Machine-learning estimates, not calculations

[ML-HSE06] monoclinic ZrO2, F_i defect directly beside an empty Zr lattice site: fixed-charge binding energy (q = -5) = 0.09 eV
[estimated HSE06] zircon, ZrSiO4, substitutional Mn on the Si sublattice next to a Li_i interstitial: complex binding energy, Mn_Si(+1) + Li_i(+1) → Mn_Si–Li_i(+2) = -0.12 eV